Estimates, from a fitted model

# ML-estimated band gap [eV]; ML-estimated average atomic volume [Å³]; ML-estimated bulk modulus [gigapascals]; ML-estimated heat conductivity [W/(m K)]
Rb2MnCu2S4 = 1.1 22.7 32.3 1.05
Mo$_{0.95}$Nb$_{0.05}$S$_{2}$ = 1.8 17.67 54 56
Sr₁.₈Mg₀.₂AlSbS₆ = 2.4 24.8 37.1 0.76
Mg$_{2}$SnS$_{3.92}$Sb$_{0.08}$ = 2.5 21.6 52 1.58
Ti$_{0.8}$Ge$_{0.2}$O$_{2}$ = 3.1 10.67 205 4.06
Al0.46Ga0.54P = 2.4 20.4 88 31.7
Cd8B5BrO15 = 3.3 12.32 109 2.30
GdHgKSe$_{3}$ = 2.4 28.5 31.2 0.77
CsPbI$_{2.13}$Br$_{0.87}$ = 2.0 43.8 12.9 0.235
Tl$_{3}$CuAgSeF$_{4}$ = 1.6 19.48 35.1 0.50
Sr$_{4}$Ge$_{3}$O$_{10}$ = 4.6 14.95 96 2.87
OsSe$_{0.12}$S$_{1.88}$ = 1.9 15.10 213 14.2
Sr$_{3}$Bi$_{2}$TeO$_{9}$ = 2.6 15.16 107 1.05
Fe$_{3}$SbO$_{7}$ = 2.2 10.86 197 8.0
Ag$_{3}$SeBr = 0.8 22.9 44.3 0.312
CdS$_{0.9}$Se$_{0.1}$ = 2.3 25.2 60 5.5